compound & space group & functional & ΔHf [eV atom⁻¹] \\
\hline
tetragonal Ag4ReNi & I4_1md & ML-r2SCAN+U & 0.23 \\
ZnBaSe2 & I-42d & ML-HSE06+D3 & -1.50 \\
tetragonal Au35PtCo7Zn14 & I4/mmm & ML-DFT (PBEsol) & -0.10 \\
monoclinic Ni8Co2Re & C2/m & ML-r2SCAN meta-GGA & 0.04 \\
triclinic C9H11FN6O2 & P-1 & ML-r2SCAN+rVV10 & -0.28 \\
orthorhombic Ti4Ba15P2S3O12 & Immm & ML-r2SCAN meta-GGA & -2.51 \\
monoclinic Bi3Ag2Mn2AsS9 & P2_1/c & ML-r2SCAN meta-GGA & -0.48 \\
trigonal Ga2BaGe2 & P-3m1 & ML-r2SCAN meta-GGA & -0.41 \\
orthorhombic Fe2Zr10Li3O16 & P222_1 & ML-r2SCAN+U & -2.90 \\
Hf4SiP & P4/mcc & ML-r2SCAN meta-GGA & -0.94 \\
Tl10Se4Te & P4/n & ML-HSE06+D3 & -0.37 \\
Cs2CuAsO5 & P21/m & ML-r2SCAN+U & -1.46 \\
tetragonal Pt12Rh3Ni & P4/mmm & ML-r2SCAN meta-GGA & -0.03 \\
tetragonal CuBiF4 & I4/mcm & ML-r2SCAN+U & -2.10 \\
tetragonal BaAgTeF & P4/nmm & ML-r2SCAN+rVV10 & -2.21 \\
rhombohedral Tl2Sc5B8 & R-3m & ML-r2SCAN+rVV10 & -0.77 \\
NaCd2InS4 & P4mm & ML-r2SCAN meta-GGA & -0.86 \\
orthorhombic AlTiPd2 & Pmma & ML-r2SCAN meta-GGA & -0.74 \\
rhombohedral Co9Ta2Sc3Mg3Y3 & R-3m & ML-r2SCAN meta-GGA & -0.08 \\
orthorhombic diplatinum trioxide (Pt2O3) & Ama2 & ML-r2SCAN meta-GGA & -0.47 \\
tetragonal Fe5V4Rh & P4/mmm & ML-r2SCAN meta-GGA & -0.07 \\
Zr2Mo4In3C3 & C2/c & ML-r2SCAN meta-GGA & -0.35 \\
monoclinic Zn5OHS4I & P2_1/m & ML-HSE06+D3 & -0.91 \\
orthorhombic Mo3V & Immm & ML-r2SCAN meta-GGA & -0.10 \\
ZnSc2SiO6 & R3 & ML-r2SCAN meta-GGA & -3.08 \\
Pd6SnTeS & I4mm & ML-r2SCAN meta-GGA & -0.38 \\
rhombohedral Al7Ag2Sc3 & R-3m & ML-r2SCAN meta-GGA & -0.41 \\
orthorhombic Cd3S2Cl2 & Amm2 & ML-r2SCAN+rVV10 & -0.98 \\
rhombohedral Sc3PdLi3O8 & R-3m & ML-r2SCAN meta-GGA & -2.68 \\
tetragonal Sc3SiC & P4/mbm & ML-r2SCAN meta-GGA & -0.76 \\
trigonal Zn2InSc6 & P-3m1 & ML-r2SCAN+rVV10 & -0.28 \\
PtSn4 & I41/acd & ML-r2SCAN meta-GGA & -0.19 \\